Estimates, from a fitted model

compound | ML-estimated lattice constant a [Å]
Cl$_2$AlH$_4$ (I4/mcm, no. 140) is 8.8
La3SnCl3 (I4132) is 10.6
YbS$_3$ (Pm$\bar{3}$m, no. 221) is 5.04
CeTi$_3$ (Pm$\bar{3}$m, no. 221) is 4.76
Li2SiAu (F-43m) is 6.18
CuIn$_{0.8}$Zn$_{0.2}$Se$_2$ (I$\bar{4}$2d, no. 122) is 5.81
Tm0.3Er0.7N (Fm-3m) is 4.66
LaCd$_2$Ni$_4$ (I4/mmm, no. 139) is 6.7
KMgBi0.96P0.04 (P4/nmm) is 4.93
Al$_{0.468}$Ge$_{0.56}$Pd$_{0.1189}$Ni$_{2.8531}$ (Pm$\bar{3}$m, no. 221) is 3.73
Li$_2$Zn$_2$Cr$_3$O$_{12}$ (P2$_1$3, no. 198) is 8.0
Er$_2$Co$_{1.78}$In$_{0.9}$O$_{0.1}$ (P4/mbm, no. 127) is 9.0
Rb3WO8 (I-42m) is 7.3
RbCsWV2O9 (P65) is 9.0
SmCu4Tl (F-43m) is 7.3
YInMgO$_4$ (R$\bar{3}$m, no. 166) is 3.60
YPd$_2$ (Fd$\bar{3}$m, no. 227) is 7.8
Cr$_{2.23}$W$_{2.77}$ (I4/m, no. 87) is 3.93
BrP$_{10}$Zn$_7$ (P$\bar{3}$1m, no. 162) is 8.5
Ca$_2$Y$_2$Mn$_2$N (P6$_3$/mmc, no. 194) is 6.7
Ba$_4$NaAuC$_4$O$_4$ (I4/mmm, no. 139) is 6.4
CaSbSe$_2$Cl (P4/nmm, no. 129) is 4.32
Re$_{0.06}$Pt$_{0.94}$ (Fm$\bar{3}$m, no. 225) is 5.44
NbPd$_2$ (Fd$\bar{3}$m, no. 227) is 3.37